crystal; method; remark; unrelaxed work of separation [J/m²]
amorphous ZrO₂/crystalline HfTaC₂ interface; ML-r²SCAN; a learned potential made the glass; 2.17
amorphous HfO₂/crystalline TiZrC₂ interface, interfacial oxygen 2 nm⁻²; ML-r²SCAN; a learned potential made the glass; 3.87
amorphous SiO₂/LuFe interface; ML-r²SCAN; a learned potential made the glass; 2.26
amorphous Al₂O₃/Zn₃Au interface; ML-r²SCAN; a learned potential made the glass; 0.83
amorphous HfO₂/Ta₃Zn interface, interfacial oxygen 2 nm⁻²; ML-r²SCAN; a learned potential made the glass; 3.09
amorphous ZrO₂/AlBa interface, interfacial oxygen 2 nm⁻²; ML-r²SCAN; a learned potential made the glass; 2.56
amorphous HfO₂/crystalline HfLu interface, interfacial oxygen 4.5 nm⁻²; ML-r²SCAN; a learned potential made the glass; 4.08
amorphous ZrO₂/largely disordered Au₃Ca interface, interfacial oxygen 4.5 nm⁻²; ML-r²SCAN; a learned potential made the glass; 3.17